{"compound": "trigonal Mg6Te3Pt3WO24", "space_group": "No. 149", "method": "ML-r2SCAN", "mh [m_e]": 5.9}
{"compound": "trigonal K2LiCrF6", "space_group": "No. 164", "method": "ML-r²SCAN+U+rVV10", "mh [m_e]": 25.3}
{"compound": "C8H8Sb2P8", "space_group": "P-6m2", "method": "ML-r²SCAN+rVV10", "mh [m_e]": 1.02}
{"compound": "orthorhombic Ca4NCl5", "space_group": "No. 71", "method": "ML-r²SCAN+rVV10", "mh [m_e]": 3.16}
{"compound": "BaLaSb2S6", "space_group": "P21/c", "method": "ML-r²SCAN+rVV10", "mh [m_e]": 1.02}
{"compound": "monoclinic KSi4H5C4O4", "space_group": "No. 14", "method": "ML-r²SCAN+rVV10", "mh [m_e]": 3.15}
{"compound": "Rb2HgMnCl6", "space_group": "C2/m", "method": "ML-r²SCAN+U+rVV10", "mh [m_e]": 1.25}
{"compound": "tetragonal CsK2RbBr2O", "space_group": "No. 139", "method": "ML-r2SCAN", "mh [m_e]": 1.87}
{"compound": "CaInTlF6", "space_group": "P312", "method": "ML-r2SCAN", "mh [m_e]": 1.61}
{"compound": "Nd4Co3GaO12", "space_group": "R3", "method": "ML-r²SCAN+U", "mh [m_e]": 6.4}
{"compound": "monoclinic UO2Cl2·H2O", "space_group": "No. 11", "method": "ML-r²SCAN+rVV10", "mh [m_e]": 3.6}
{"compound": "tetragonal CaTb2Se4", "space_group": "No. 122", "method": "ML-r²SCAN, without spin-orbit coupling, averaged at 300 K, over all directions", "mean hole effective mass mh* [m_e]": 0.74}